Machine-learning estimates for real and hypothetical materials (not calculations).

ML-r2SCAN+rVV10 gives amorphous C50Al26Ti24 oxide (remark: a learned potential made the glass) a Young's modulus of 65 GPa.
ML-r2SCAN meta-GGA predicts that monoclinic Sr2Pd4SnAs3 (Pm, no. 6) has a plasma frequency of 3.89 eV.
ML-r2SCAN+rVV10 with HSE06 band edges predicts that Zn(0001) on La2SiO5(100) (X1 oxyorthosilicate structure) has an electron barrier of 2.53 eV.
ML-HSE06 with spin–orbit coupling predicts that the AlGaAs (43.75% Al)/InAlAs (68.75% In) interface, coherently strained to (001)-oriented GaSb (remark: this method failed a lab check) has a hole barrier from the first layer into the second of 0.18 eV.
ML-r2SCAN meta-GGA gives rhombohedral BaCaSb2O8 (R-3, no. 148) a hole mass of 6.3 m_e.
ML-r2SCAN+rVV10 gives glassy P48Se39S13 (at.%) (remark: a learned potential made the glass) a Young's modulus of 15.4 GPa.
ML-r2SCAN meta-GGA predicts that orthorhombic Rh8InSb2 (Immm, no. 71) has an estimated band gap of 0.00 eV.
ML-r2SCAN meta-GGA gives orthorhombic VInSb2Ru2Pt14 (Fmm2, no. 42) a formation energy of -0.25 eV per atom.
ML-r2SCAN+rVV10 gives a (100) slab of tetragonal MgTiSn2 (P4/mmm, no. 123) a surface energy of 0.87 J/m².
ML-r2SCAN+rVV10 predicts that monolayer MoSe2 contacted by Ag(100) has a unrelaxed work of separation of 0.75 J/m².
ML-HSE06 hybrid DFT gives monoclinic EuMg5Ni6P8 (C2, no. 5) an estimated band gap of 0.00 eV.
ML-RPBE predicts that a (20-1) slab of monoclinic Zr5TaC6 (C2/m, no. 12) has an adsorption energy of OH by RPBE of -0.47 eV.